A fitted model's guesses for possibly hypothetical materials:

ZnS0.375Te0.625/AlAs0.75Sb0.25 on InP(001) by ML-HSE06+SOC (remark: this method failed a lab check) => conduction-band offset (second layer minus the first layer) -0.06 eV
Cd₂SrCoSe₄ (I4̄2m, no. 121) by ML-r2SCAN+rVV10 => average lattice thermal conductivity κL at 300 K without isotope scattering (Boltzmann transport equation, r2SCAN) 1.26 W m-1 K-1
Ni(111) (Fm3̄m)/BaZnO₂(101̄0) (P3₁21) stack by ML-r2SCAN+rVV10 (remark: this method failed a lab check) => W_sep 1.71 J m⁻²
Sc6(OH)2As5 (R-3m) by ML-r2SCAN+D4 => E_form -1.78 eV atom⁻¹
In₀.₁₂₅Al₀.₄₃₇₅Ga₀.₄₃₇₅P/GaAs₁₋ₓPₓ (x = 0.8125) heterostructure on a (001) GaAs₀.₃₇₅P₀.₆₂₅ substrate by ML-HSE06+SOC (remark: this method failed a lab check) => conduction-band offset (second layer minus the first layer) 0.22 eV
HgV₃Mg₂Te₃Se₃ (Cc, no. 9) by ML-r²SCAN (remark: without LO-TO splitting) => maximum zone-center phonon frequency (no LO-TO splitting) 295 cm^-1
Cr₄CaCu₂S₈ (R3̄m, no. 166) by ML-HSE06 => estimated energy band gap 1.35 eV
film of Nd(0001) (P6₃/mmc) on La₂O₂Se(011̄1) (P3̄m1) by ML-r2SCAN+rVV10 with HSE06 band edges (remark: this method failed a lab check; 4f levels left out) => n-SBH 0.53 eV
amorphous Nb73Zr18Y9 oxide by ML-r2SCAN+rVV10 (remark: a learned potential made the glass) => formation energy -3.07 eV atom⁻¹
Ba3LiLaSiGeO9 (P21/m) by ML-r²SCAN => hole eff. mass 5.1 m0
Al₂AgNaF₈ (P2₁/m, no. 11) by ML-r²SCAN => static dielectric constant ε0 6.9
TiPt₈ on an AlGaSb₂(001) substrate by ML-r2SCAN with HSE06 band edges (remark: this method failed a lab check) => n-SBH 0.57 eV